## NaAg$_{2}$F$_{3}$ [P4/nmm]
ML-r²SCAN results
average electron effective mass: 0.50 mₑ

## CsRh(SeO$_{4}$)$_{2}$ [P$\bar{3}$]
ML-r²SCAN results
average electron effective mass: 5.4 mₑ

## CsK$_{2}$Mn$_{2}$F$_{7}$ [I4/mmm]
ML-r2SCAN+U results
average electron effective mass: 0.51 mₑ

## Ge$_{2}$TaO$_{6}$ [Ibca]
ML-r²SCAN results
average electron effective mass: 2.31 mₑ